None of the values below was calculated or measured; each is a machine-learned estimate of what the named method would yield. Some random noise has been added.

Here the interface segregation energy for Be occupying one Si site placed at the Ga-on-Si(001) interface (remark: an idealized interface) is given by surrogate r2SCAN as -0.9 eV.
Modelling Ge at a site normally held by Si at the interface of Cu (fcc) on Si(111) (remark: an idealized interface) with surrogate r2SCAN, one finds that the best-site segregation energy (interface minus semiconductor interior) is -0.05 eV.
Applied to Sc(0001) deposited over C impurities at 4.8e14 cm⁻² on bixbyite-type In2O3(110) (remark: this method failed a lab check: a work of adhesion's change between two substrates), surrogate r2SCAN+rVV10 gives the relaxed work of adhesion as about 5.91 J/m².
Surrogate r2SCAN puts the interfacial segregation energy for a single Au interstitial in the interfacial region of YC2 (relaxed from COD 1532420)/Si(110) (remark: an idealized interface) at about -3.87 eV.
In the case of ZnSe with an interstitial Ag atom sitting right next to interstitial O (remark: all defects neutral), the pairwise binding energy from surrogate HSE06 is 1.6 eV.
Surrogate HSE06 predicts the defect-pair binding energy for Hf on the Si sublattice next to an empty C lattice site in 4H-SiC (remark: all defects neutral) to be 1.9 eV.
For the first-neighbour pair formed by interstitial Au and a single S atom replacing Si in Si (remark: all defects neutral), we find the surrogate HSE06 pair binding energy to be about 1.3 eV.
What does surrogate HSE06 give for the neutral-state binding energy of ZrO2 (P21/c) with substitutional Ca on the Zr site sitting right next to an extra Al atom between lattice sites? 6.53 eV.
We consider Li at an interstitial site trapped by a cluster of two Be substituted next to a vacancy in silicon (remark: all defects neutral), for which the surrogate HSE06 stepwise interstitial binding energy is 1.9 eV.
Next is interstitial Cu at the interface between Au and SiGe(001) (remark: an idealized interface), where surrogate r2SCAN puts the segregation energy (dopant energy at the best interface site minus that inside the semiconductor) at about -1.44 eV.
The surrogate HSE06 result for the binding energy (drop in energy from two distant neutral defects to one neutral pair) of ZrO2 containing a vacant Zr site and the Cr-on-Zr substitution as nearest neighbours is 2.3 eV.
The surrogate HSE06 result for the pair binding energy (neutral charge states, negative if unbound) of a single Ru interstitial directly beside the Ta-on-Ge substitution in SiGe (F-43m) is 1.6 eV.
Note on one B atom in place of a host Si atom in the interfacial region of amorphous HfSiO4/Si(001) (remark: an idealized interface; a learned potential made the glass): interface segregation energy with surrogate r2SCAN is -0.40 eV.
Surrogate r2SCAN predicts the dopant segregation energy for the Bi-on-Si substitution at the interface of Si(111) with an overlayer of Os (remark: an idealized interface) to be about -0.66 eV.
The surrogate HSE06 result for the binding energy (neutral pair relative to its separate neutral parts, positive if bound) of a substitutional Co atom with the Mo-on-Ge substitution as its nearest neighbour in germanium is 1.1 eV.
The surrogate r2SCAN result for the interfacial segregation energy (energy at the preferred interface site, taking the semiconductor interior as zero) of the Rh/Si(111) heterointerface hosting the Fe_i defect (remark: an idealized interface) is about -1.1 eV.
